Values estimated by a neural network for known or invented materials (not first-principles results).

We ran ML-r2SCAN+rVV10 with HSE06 band edges on Sr on Ag's site in CsAg5Te3 [P42/mnm] (remark: further charges may be stable) and found that its transition level above valence band (+1/0) is 0.48 eV.
When V(110) in contact with YSi(010) (CrB type) is calculated with ML-r2SCAN+rVV10 (remark: this method failed a lab check), the work of separation is 2.80 J/m².
When iridium in gold at 550 K is calculated with ML-DFT-r2SCAN, the free energy of segregation to grain boundaries is -0.06 eV.
We ran ML-DFT-r2SCAN on LuTiZnInRh3 [Pnma, no. 62] and found that its plasma frequency is 3.20 eV.
When Ac2PH2Br [P-3m1, no. 164] is calculated with ML-r2SCAN+rVV10, the hole mass is 0.82 m_e.
We ran ML-r2SCAN+rVV10 on amorphous zinc tungsten tin oxide (Zn0.44W0.38Sn0.18O1.94) (remark: a learned potential made the glass) and found that its Young's modulus is 65 GPa.
When Cu(111) on LiCl(110) (rock salt structure) is calculated with ML-r2SCAN+rVV10 (remark: this method failed a lab check), the work of separation is 0.54 J/m².
When Fr2BaCaH6 [Cmmm] is calculated with ML-DFT-r2SCAN, the mean lattice thermal conductivity with one isotope of each element at 300 K by the Boltzmann equation in r2SCAN is 2.06 W/(m K).
When the Td-MoTe2/SnO monolayer contact is calculated with ML-r2SCAN+rVV10 with HSE06 band edges (remark: this method failed a lab check), the electron barrier is 2.51 eV.
When InP/Si0.625Ge0.34375Sn0.03125 on Si0.95Ge0.05(001) is calculated with ML-HSE06 + SOC (remark: this method failed a lab check), the electron barrier from the first layer into the second is -0.02 eV.
We ran ML-r2SCAN+rVV10 on Ce(111) on Al-ended Ti2AlN(0001) (211 MAX structure) (remark: this method failed a lab check) and found that its work of separation is 2.69 J/m².
When TiReGe [P-62m, no. 189] is calculated with ML-DFT-r2SCAN, the formation energy is -0.54 eV per atom.
We ran ML-r2SCAN+rVV10 on Os(0001) in contact with ZrO2(111) (baddeleyite structure) (remark: this method failed a lab check) and found that its work of separation is 1.52 J/m².
When amorphous Te-Se-Ge-Ga (14 at.% Se, 11 at.% Ge and 4 at.% Ga, balance Te) is calculated with an ML model of a learned potential, the density is 5.31 g/cm³.
We ran ML-DFT-r2SCAN on Cu2In2Te3S [C2, no. 5] (remark: without LO-TO splitting) and found that its highest zone-center phonon frequency is 280 cm⁻¹.
When YZr4N4 [C2/m, no. 12] is calculated with ML-r2SCAN, quasi-harmonic to first order, the mean linear thermal expansion at 300 K by r2SCAN is 6.4 10⁻⁶/K.